Approximate values from a learned model for materials that may not exist.

ML-r2SCAN meta-GGA run on NiIr₅Mo₄ in P6̄2m finished: interband ε2 (5 eV) = 12.6
ML-r2SCAN meta-GGA run on Ca₂NiGa₃Ge₄ in P4̄m2 finished: interband ε2 (5 eV) = 8.18
ML-r2SCAN meta-GGA run on Pt₂Tl₃ in R3̄c finished: interband ε2 (5 eV) = 5.79
ML-r2SCAN meta-GGA run on Zr4TiSn3N8 in R-3m finished: interband ε2 (5 eV) = 8.23